# Values estimated by a neural network for known or invented materials (not first-principles results)

a-Al0.72Sn0.16B0.12O1.58; ML-r2SCAN+rVV10 (remark: a learned potential made the glass); tensile modulus 149 GPa
a-Al0.39Hf0.33Nb0.28O1.945; ML-r2SCAN+rVV10 (remark: a learned potential made the glass); tensile modulus 127 GPa
a-Ge0.28As0.39Se0.33; ML-r2SCAN+rVV10 (remark: a learned potential made the glass); tensile modulus 28.0 GPa
a-Ge0.47Sb0.12Te0.32Se0.09; ML-r2SCAN+rVV10 (remark: a learned potential made the glass); tensile modulus 33.2 GPa